Learned estimates of DFT results for real and hypothetical materials

When the Ga0.1875In0.8125As/In0.875Al0.0625Ga0.0625As heterojunction grown on In0.553Ga0.447As(110) is calculated with ML-HSE06+SOC (remark: this method failed a lab check), the valence band lineup (first layer measured from the second layer) is 0.00 eV.
We ran ML-r2SCAN meta-GGA on Zr2Zn3Ge3Ru4O23 (space group P-1) (at 300 K) and found that its monoisotopic lattice thermal conductivity is 4.6 W/(m·K).
We ran ML-HSE06 hybrid DFT on KGeNbO5 (space group P21/c) and found that its high-frequency dielectric constant is 3.42.
When VB (space group Cmcm) is calculated with ML-r2SCAN, quasi-harmonic to first order, the average linear CTE at 300 K (r2SCAN) is 5.2 ppm/K.
When Nb4Co9Ir3 (space group P42/nmc) is calculated with ML-r2SCAN meta-GGA, the room-temperature resistivity is 49 μΩ cm.
We ran ML-r2SCAN+rVV10 on the ZnSe2(100)/cubic CdS(100) interface (remark: this method failed a lab check) and found that its work of separation is 0.75 J m-2.
When RaFeO2 (space group Cmcm) is calculated with ML-HSE06 hybrid DFT, the estimated VBM–CBM gap is 2.06 eV.
When 57ZnO-20GeO2-17SnO2-6WO3 glass (mol%) is calculated with ML-r2SCAN+rVV10 (remark: a learned potential made the glass), the elastic modulus (E) is 91 GPa.
When Zn3In6Sn8GeSb16 (space group P4/mmm) is calculated with ML-r2SCAN+rVV10, the bulk elastic modulus is 52 GPa.
We ran ML-HSE06+SOC on the In0.1875Al0.8125As0.8125Sb0.1875/InAs heterojunction grown on GaSb(001) (remark: this method failed a lab check) and found that its valence band lineup (first layer measured from the second layer) is -0.02 eV.
When a Zn_Al center in Mg3Al2Si3O12 (space group Ia-3d) is calculated with ML-HSE06 hybrid DFT (remark: further charges may be stable), the (0/−) acceptor level above the valence band is 0.91 eV.
When Ba14Sn7Mo3S35 (space group C2/c) is calculated with ML-r2SCAN+rVV10, the κ_L (avg., isotopically pure, 300 K, r2SCAN-BTE) is 0.60 W/(m·K).
We ran ML-r2SCAN meta-GGA on a (0 1 0) slab of Sc5HfC5 (space group C2/m) and found that its surface energy σ is 1.35 J m-2.
We ran ML-r2SCAN and r2SCAN+rVV10 on SeTe (space group P212121) and found that its high-frequency dielectric constant is 12.0.
When B4AsP3 (space group P-43m) (T/K = 300) is calculated with ML-r2SCAN+rVV10, the monoisotopic lattice thermal conductivity is 307 W/(m·K).
When Ge39Sb18Te43 glass is calculated with ML-r2SCAN+rVV10 (remark: a learned potential made the glass), the elastic modulus (E) is 29.9 GPa.